Machine-learning estimates, not calculations

Formula, Space group, Case, Functional, "Binding energy (Fermi energy at the conduction band edge, positive means attraction) [eV]"
zinc-blende GaSb, F-43m, Te on Sb's site next to W on Ga's site, ML-estimated DFT-HSE06, 0.6